These calculated values have been blurred a little, so none is exact.

Density functional theory with approximate HSE06 puts the 3D migration energy barrier Em for Agᵢ migration in bixbyite Y₂O₃ (charge state +1) at about 0.36 eV.
If you need the (4+/2+) level relative to the valence band maximum for the complex formed by a Cl-for-O substitution and a F-for-O substitution in baddeleyite (ZrO₂), approximate HSE06 gives about 0.23 eV.
For a system consisting of the Li interstitial at the interface between Ge and the Si(111) substrate (1.95×10¹⁴ cm⁻²), the approximate r²SCAN dopant segregation energy (interface minus Si bulk) is about -0.01 eV.
Density functional theory with approximate HSE06 puts the (+/0) level relative to the valence band maximum for the complex formed by a Ge-for-Si substitution and a vacant C site in 4H-SiC at 1.86 eV.
For the (0/−) level relative to the valence band maximum of Be on In's site next to P on In's site in zinc-blende InP (F-43m), approximate HSE06 yields about 0.74 eV.
